These calculated values have been blurred a little, so none is exact

formula & space group & system & functional & remark & result \\
\hline
monoclinic ZrO2 & P21/c & first-neighbour pair formed by the Ge-on-Zr substitution and the C_O substitutional defect & approximate HSE06 & some electrons of C_O–Ge_Zr(-4) may be the host's own & defect-pair binding energy for C_O(-2) + Ge_Zr(-2) → C_O–Ge_Zr(-4) -1 eV \\
wurtzite GaN & - & Li_Ga-Li_Ga complex & approximate HSE06 & Li_Ga–Li_Ga(-4) may not be converged & binding energy of the pair in charge state -4 -1.72 eV \\
monoclinic HfO2 & - & single Si atom replacing Hf and the Lu-on-Hf substitution on neighbouring sites & approximate HSE06 & - & stabilization energy of the pair in Lu_Hf(-1) + Si_Hf(+1) → Lu_Hf–Si_Hf(0) 0.59 eV \\
4H-SiC & - & vacancy on the silicon site paired with an O_i interstitial & approximate HSE06 & v_Si–O_i(0) can rearrange into a lower defect; v_Si–O_i can rearrange into a lower defect; v_Si can rearrange into a lower defect & reaction energy gain for v_Si(0) + O_i(0) → v_Si–O_i(0) 3.22 eV \\